Q: What does ML-r²SCAN+D3 give for amorphous Se41Sb6Si53 (remark: a learned potential made the glass)?
A: The energy of formation is -0.21 eV per atom.

Task: estimate the ML-r²SCAN result for Fe₃Co₄Ge₂ (space group P-3m1).
Answer: unscreened plasma frequency 5.61 eV

Task: estimate the ML-r²SCAN result for Sn₂Nb₃Te₄ (space group I422).
Answer: K0 88 GPa

Q: What does ML-r²SCAN give for a (105)-oriented Hf₂Al₃ surface (space group I4/mmm)?
A: The workfunction is 4.30 eV.